Surrogate-model predictions

3C-SiC (space group F-43m), nearest-neighbor Ge_Si–B_C pair by estimated hybrid DFT (HSE06) → pair binding energy (EF = Ev + Eg/2, energy cost of separating the pair) 0.1 eV
monoclinic InGaZnO4 (indium gallium zinc oxide) (space group P2/m), nearest-neighbor Sn_In–Li_Ga pair, an ordered alloy by ML-estimated hybrid DFT (HSE06) (remark: shallow levels aren't counted) → E(+/0) - E_VBM 0.48 eV
ZrO2 (space group P42/nmc), vanadium migration by the interstitial mechanism, tetragonal, charge +2 by ML-DFT (r2SCAN) → migration barrier 2.53 eV
rutile GeO2 (space group P4_2/mnm), nearest-neighbor Mg_Ge–C_O pair by surrogate hybrid DFT (HSE06) → pair binding energy ((C_O–Mg_Ge)^{4+} from C_O^{4+} + Mg_Ge^{0}, energy cost of separating the pair) 5.22 eV
o-HfO2 (space group Pca2_1), nearest-neighbor O_i–V_Hf pair by surrogate hybrid DFT (HSE06) (remark: shallow levels aren't counted) → E_CBM - E(2+/0) 4.99 eV
Si, nearest-neighbor Mn_i–V_Si pair by ML-predicted hybrid DFT (HSE06) (remark: shallow levels aren't counted) → E_CBM - E(+/0) 0.78 eV
cubic diamond (C), nearest-neighbor K_i–V_C pair by estimated hybrid DFT (HSE06) → pair binding energy (neutral defects, energy cost of separating the pair) 7.76 eV
alpha-quartz SiO2, nearest-neighbor Te_O–Ag_Si pair by surrogate hybrid DFT (HSE06) → pair binding energy ((Ag_Si–Te_O)^{+} from Ag_Si^{0} + Te_O^{+}, energy cost of separating the pair) 6.1 eV